At the ML-r2SCAN+U level, NiThAsO6 (P42nm) shows an atomic volume of 11.5 Å³/atom.

At the ML-r2SCAN and r2SCAN+rVV10 level, Sb<sub>4</sub>RuBrCl (C2/m) shows an electronic polarizability volume of 36.8 Å³ per formula unit.

At the ML-r²SCAN level, LiTiO(AsO4) (Pnma) shows a conduction-band density-of-states effective mass of 10.5 m0.

At the ML-r2SCAN+rVV10 shifted to the HSE06 gap level, Rb<sub>3</sub>PSe<sub>4</sub> (P2<sub>1</sub>) shows an α<sub>direct</sub> at λ = 589 nm of 0.0 per μm.

According to ML-r²SCAN, CuLa<sub>3</sub>O<sub>6</sub> (R-3) has an energy of the next same-spin conduction band above the lowest conduction band of 0.00 eV.

At the ML-r²SCAN level, NiNb<sub>3</sub> (Pm-3n) shows a largest on-site spin moment (sphere-integrated) of 0.41 μ_B.

According to ML-r2SCAN+rVV10, C<sub>8</sub>H<sub>14</sub>O<sub>12</sub>Sr<sub>2</sub> (P2<sub>1</sub>/c) has a predicted E<sub>g</sub>^dir of 5.32 eV.

According to ML-r²SCAN, MgFeRu2 (P4/mmm) has an interband contribution to ε<sub>2</sub> at 1.5 eV of 36.8.

According to ML-r²SCAN, Ga<sub>2</sub>Ni<sub>4</sub>Ba<sub>2</sub>Ca (C2/m) has an inverse volume compressibility of 49 GPa.

At the ML-r2SCAN+rVV10 level, Be<sub>6</sub>Ba<sub>3</sub>Ge<sub>3</sub>As<sub>6</sub>P<sub>4</sub> (Cc) (300 K) shows a median velocity of the phonons responsible for heat conduction of 2.47 km/s.

According to ML-r2SCAN+rVV10, Y<sub>2</sub>Te<sub>3</sub> (diyttrium tritelluride) (R-3) (300 K) has a heat-capacity-weighted anharmonic phonon linewidth as a percentage of frequency of 1.17.

At the ML-r²SCAN level, ScSi<sub>3</sub>Ge<sub>6</sub>Te<sub>2</sub> (P4mm) shows an interband contribution to ε<sub>2</sub> at 5 eV of 10.2.